These calculated values have been blurred a little, so none is exact.

Question: For La<sub>i</sub> migration in rutile titanium dioxide (triply positive) (remark: The r2SCAN search in the smaller supercell gave a path whose top lies 0.3 eV above this path's highest saddle in that same cell; r2SCAN's barrier changed by -0.38 eV from the smaller supercell to the larger, so it may not be converged in the cell's size; In r2SCAN a form with the displaced host atom further from the guest, or the host further rearranged, lies up to 0.7 eV below the lowest compact form), what is the migration barrier (in all three dimensions) in approximate r²SCAN? Answer: 1.64 eV.
Method: approximate r2SCAN+rVV10; property: work of separation; structure: Nb<sub>4</sub>N<sub>5</sub>(001)/Cu(100); value: about 2.1 J/m².
For a pair made of a native O interstitial and a native O interstitial in monoclinic zirconia (#14) (remark: O_i–O_i(0) is lower with its parts further apart), the binding energy (positive if they attract) (between neutral defects) expected from approximate HSE06 is about -0.59 eV.
Question: For a-Ti<sub>0.50</sub>Si<sub>0.50</sub>/Si interface model 26 with As_Si in plane 4 (site 4, 4 Si in the first shell), what is the shift of the electron barrier in approximate r2SCAN (Ansatz, unrelaxed, k points: 2)? Answer: about -0.24 eV.
The approximate r2SCAN+rVV10 with HSE06 band edges number for the conduction offset (film less substrate) of ilmenite-type CaSnO<sub>3</sub>(0001) covered by LiNbO<sub>2</sub>(0001) is about 2.0 eV.
The predicted segregation energy (from the interior of Ge) for interstitial Cu at the Ge/Si(110) interface (1.59×10¹⁴ per cm²) (remark: another sort of site lies lower), using approximate HSE06, is -0.26 eV.
In the case of an interfacial Tl_Ge or Tl_Si defect in the Si<sub>0.75</sub>Ge<sub>0.25</sub>/Si(001) heterostructure (0.84×10¹⁴ per cm²) (remark: the alloy is an ordered stand-in), the segregation energy (from the interior of Si) from approximate r²SCAN is about -0.09 eV.
Estimated binding energy (positive if they attract) (between neutral defects) for a pair made of Li substituting for Mg and Sc substituting for Mg in rock-salt magnesium oxide (approximate HSE06): 6.03 eV.
For the Si<sub>0.75</sub>Ge<sub>0.25</sub>/Si(110) interface containing Br interstitials (1.19×10¹⁴ per cm²) (remark: another sort of site lies lower; the alloy is an ordered stand-in), we find the approximate r²SCAN segregation energy (from the interior of Si) to be 0.0 eV.
Result for B migration by the interstitial mechanism in TiSi2 (Fddd, C54), approximate r²SCAN level, upper bound on the migration barrier (in all three dimensions): about 2.32 eV.
If approximate r²SCAN is used for Se in the W matrix (T = 800 K), the resulting segregation energy at the deepest site is about -2.7 eV.
According to approximate r²SCAN, the vacancy formation energy for vacancy-mediated W diffusion on the Al sublattice in fcc aluminum equals about 0.91 eV.
For a pair made of Ge substituting for Si and a native O interstitial in quartz (silica) (#154), we find the approximate PBE0 transition level above valence band (+1/0) to be about 2.16 eV.
